Approximate values from a learned model for materials that may not exist (not first-principles results).

Sb3Ta/amorphous Al2O3 interface, with 7 interfacial O atoms per nm²
functional: ML-DFT-r2SCAN
remark: a learned potential made the glass; this method failed a lab check
eWF: 5.18 eV

Ba3Pt on amorphous HfO2
functional: ML-DFT-r2SCAN
remark: a learned potential made the glass; this method failed a lab check
eWF: 3.24 eV

crystalline VW/amorphous Al2O3 interface, with 4.5 interfacial O atoms per nm²
functional: ML-DFT-r2SCAN
remark: a learned potential made the glass; this method failed a lab check
eWF: 4.37 eV

crystalline Cu3Ni/amorphous ZrO2 interface, with 7 interfacial O atoms per nm²
functional: ML-DFT-r2SCAN
remark: a learned potential made the glass; this method failed a lab check
eWF: 5.70 eV

Mo3Ga on amorphous SiO2
functional: ML-DFT-r2SCAN
remark: a learned potential made the glass; this method failed a lab check
eWF: 4.19 eV

crystalline AlSrN2/amorphous ZrO2 interface, with 4.5 interfacial O atoms per nm²
functional: ML-DFT-r2SCAN
remark: a learned potential made the glass; this method failed a lab check
eWF: 3.91 eV

Mo3W/amorphous Al2O3 interface
functional: ML-DFT-r2SCAN
remark: a learned potential made the glass; this method failed a lab check
eWF: 3.97 eV

crystalline Sb3HfN4/amorphous Al2O3 interface, with 7 interfacial O atoms per nm²
functional: ML-DFT-r2SCAN
remark: a learned potential made the glass; this method failed a lab check
eWF: 5.18 eV

Al3Si/amorphous ZrO2 interface
functional: ML-DFT-r2SCAN
remark: a learned potential made the glass; this method failed a lab check
eWF: 3.67 eV

crystalline SbPb on amorphous HfSiO4 with 2 O/nm² between them
functional: ML-DFT-r2SCAN
remark: a learned potential made the glass; this method failed a lab check
eWF: 4.83 eV

Tc3Ba/amorphous ZrO2 interface
functional: ML-DFT-r2SCAN
remark: a learned potential made the glass; this method failed a lab check
eWF: 3.56 eV

crystalline Ta3Hf/amorphous Al2O3 interface, with 2 interfacial O atoms per nm²
functional: ML-DFT-r2SCAN
remark: a learned potential made the glass; this method failed a lab check
eWF: 3.89 eV

crystalline NbTaC2 on amorphous ZrO2 with 4.5 O/nm² between them
functional: ML-DFT-r2SCAN
remark: a learned potential made the glass; this method failed a lab check
eWF: 3.79 eV

crystalline NbTiN2/amorphous HfSiO4 interface
functional: ML-DFT-r2SCAN
remark: a learned potential made the glass; this method failed a lab check
eWF: 3.94 eV

Sb3Ir/amorphous HfO2 interface
functional: ML-DFT-r2SCAN
remark: a learned potential made the glass; this method failed a lab check
eWF: 4.76 eV

Zn/amorphous HfO2 interface
functional: ML-DFT-r2SCAN
remark: a learned potential made the glass; this method failed a lab check
eWF: 3.85 eV